Neural-network predictions:

[ML-HSE06 with spin–orbit coupling] Al0.875Ga0.125As/In0.125Al0.875As0.75P0.25 on GaAs(001) (remark: this method failed a lab check): hole barrier from the first layer into the second = 0.08 eV